# ML estimates for materials that may not exist (not calculations)

## single-layer MoSe2/VSe2
ML-r²SCAN+rVV10 with HSE06 band edges results
remark: this method failed a lab check
Schottky barrier Φ_n: 1.28 eV

## two-layer VTe2
ML-r²SCAN+rVV10 results
remark: this method failed a lab check
energy per unit area required to separate the layers: 0.361 J/m^2

## NaPa(AsO4)2 (I-4m2)
ML-r²SCAN results
static k value: 11.9

## Lu2WO6 (P212121), Mg on Lu's site
ML-r²SCAN with HSE06 band edges results
remark: further charges may be stable
acceptor ionization energy (1-/0): 1.26 eV